Surrogate-model predictions:

formula & symmetry & system & method & remark & transition level above valence band (+1/0) [eV] \\
\hline
Hg2P2O7·2H2O & P-1 & Cu on Hg's site & ML-r2SCAN with HSE06 band edges & further charges may be stable & 0.59 \\
triclinic ordered Ga$_{1.75}$Al$_{0.25}$O$_3$ & P-1 & B dopant on a Ga site & ML-r2SCAN with HSE06 band edges & further charges may be stable & 1.09 \\
orthorhombic Al$_4$SnO$_7$ & Pmn2$_1$ & Sn self-interstitial & ML-HSE06 & further charges may be stable & 2.90 \\
monoclinic Cu$_2$CdSnTeSe$_3$ & Cm & In dopant on a Cd site & ML-HSE06 & further charges may be stable & 0.60 \\